Estimated by a model fitted to DFT

estimated HSE06 run on 4H-SiC, Au on Si's site next to interstitial N finished: binding energy with the Fermi level at mid-gap = 1.57 eV
ML-HSE06 run on cubic diamond (C), single Sn atom replacing C paired with the Co_i defect at nearest-neighbour distance (remark: shallow levels aren't counted) finished: E(+1/0) − E_VBM = 3.63 eV
ML-predicted HSE06 run on silicon, Ag on Si's site next to Bi on Si's site finished: charge-neutral pair binding energy = 1.16 eV
ML-estimated HSE06 run on wurtzite GaN (P63mc), extra, interstitial nitrogen atom beside carbon substituting for nitrogen (remark: shallow levels aren't counted) finished: 0/-1 level, VBM-referenced = 2.98 eV
estimated HSE06 run on CuAu-I ordered InGaAs2 (P-4m2), Sn on the Ga sublattice directly beside B on the In sublattice, an ordered alloy finished: binding energy associated with B_In(0) + Sn_Ga(+1) → B_In–Sn_Ga(+1) = 0.07 eV
estimated HSE06 run on beta-Si3N4, first-neighbour pair formed by the Fe-on-Si substitution and Sb substituting for Si finished: complex binding energy, Fe_Si(-1) + Sb_Si(+1) → Fe_Si–Sb_Si(0) = 0.7 eV
estimated HSE06 run on MgO (Fm-3m), Cu interstitial beside Sc replacing a Mg atom finished: equilibrium binding energy at the conduction band's bottom = 0.85 eV
ML-predicted HSE06 run on α-Al2O3, Hf at a site normally held by Al adjacent to B substituting for Al finished: binding energy in the neutral charge state = 0.9 eV
estimated HSE06 run on quartz-type GeO2, 0 state of interstitially diffusing Co finished: migration barrier = 0.24 eV
ML-estimated HSE06 run on InGaZnO4 (P2/m), nearest-neighbour pair of F at an interstitial site and the Co_i defect, an ordered alloy finished: binding energy with pair and constituents neutral = 2.79 eV
ML-estimated HSE06 run on litharge-type SnO, vacancy left by a missing O atom and the Mn-on-Sn substitution on neighbouring sites finished: binding energy of the neutral pair = 0.23 eV
estimated HSE06 run on rhombohedral perovskite LaAlO3, Ca_Al-Zr_Al pair finished: reaction energy gain for Ca_Al(0) + Zr_Al(+1) → Ca_Al–Zr_Al(+1) = 0.11 eV
surrogate r2SCAN run on β-Ga2O3, Ta_Ga-V_Ga pair with charge -3 finished: rate-limiting migration barrier = 2.48 eV
estimated HSE06 run on orthorhombic Si2N2O, single Na interstitial as a nearest neighbour of a vacancy left by a missing O atom finished: complex binding energy, v_O(0) + Na_i(-1) → v_O–Na_i(-1) = 2.26 eV
ML-HSE06 run on monoclinic HfO2, Sr occupying one Hf site next to the As_O substitutional defect finished: binding energy (positive if they attract) (between neutral defects) = 3.83 eV
estimated HSE06 run on hexagonal La2O3, interstitial Mn beside C in place of one O atom (remark: shallow levels aren't counted) finished: ε(-1/-2) measured down from the conduction band edge = 0.99 eV
estimated HSE06 run on BeO, I interstitial with charge +1, wurtzite finished: migration enthalpy = 1.94 eV
ML-HSE06 run on ZnS (F-43m), Se migration by the vacancy mechanism, zinc-blende, on S's site, paired with a vacancy of S, charge 0 finished: hopping barrier for long-range diffusion = 2.76 eV
ML-predicted HSE06 run on tungstenite (WS2) (P63/mmc), Y_W-Fe_i pair (remark: shallow levels aren't counted) finished: ε(0/-1) above the valence band maximum = 0.97 eV
ML-estimated HSE06 run on zinc-blende GaAs, nearest-neighbour configuration of the La-on-Ga substitution and substitutional Ba on the Ga site (remark: shallow levels aren't counted) finished: 0/-1 transition level relative to the CBM (downward) = 0.97 eV
ML-HSE06 run on α-quartz SiO2, Mg_Si-O_Si pair (remark: shallow levels aren't counted) finished: distance of the 0/-1 level below the conduction band = 5.15 eV
ML-predicted HSE06 run on cubic Y2O3 (Ia-3), complex of a sodium interstitial and an oxygen interstitial (remark: shallow levels aren't counted) finished: transition level for +2/+1 relative to the VBM = 0.46 eV
ML-HSE06 run on wurtzite AlN, nearest-neighbor pair of a vacancy on the N site and a N vacancy finished: charge-conserving binding energy for v_N(+1) + v_N(+2) → v_N–v_N(+3) = -0.72 eV
surrogate HSE06 run on diamond-cubic Ge, nearest-neighbour configuration of one Na atom in an interstitial position and Mn at an interstitial site (remark: shallow levels aren't counted) finished: thermodynamic +1/0 level above the valence band = 0.73 eV
ML-predicted HSE06 run on B4 ZnO, nearest-neighbor pair of nitrogen substituting for oxygen and iron substituting for zinc finished: binding energy (positive if they attract) (Fe_Zn(+1) + N_O(0) → Fe_Zn–N_O(+1)) = 0.8 eV
ML-HSE06 run on c-BN, first-neighbour pair formed by a single La atom replacing B and Si on the B sublattice (remark: shallow levels aren't counted) finished: +2/+1 level, VBM-referenced = 0.37 eV
ML-r2SCAN run on CaF2, Ca-site Sc with an adjacent Ca vacancy carrying total charge -1, fluorite-type finished: kinetic barrier to long-range diffusion = 2.43 eV
surrogate HSE06 run on bixbyite Sc2O3, Al_Sc-Lu_Sc pair finished: binding energy (positive if they attract) (Al_Sc(+1) + Lu_Sc(0) → Al_Sc–Lu_Sc(+1)) = 0.14 eV
ML-predicted r2SCAN run on ZnTe (F-43m), interstitially diffusing As with charge +3, zinc-blende finished: migration enthalpy = 1.07 eV
ML-predicted DFT-r2SCAN run on cadmium telluride (CdTe) (F-43m, No. 216), interstitial vanadium diffusion, zinc-blende, 2+ charge state finished: migration barrier = 0.81 eV
ML-estimated HSE06 run on monoclinic ZrO2 (P21/c), As on O's site next to interstitial Cu finished: fixed-charge binding energy for As_O(+4) + Cu_i(+2) → As_O–Cu_i(+6) = -0.58 eV
ML-predicted HSE06 run on zinc-blende GaP, interstitial Co atom with charge 0 finished: migration barrier = 0.4 eV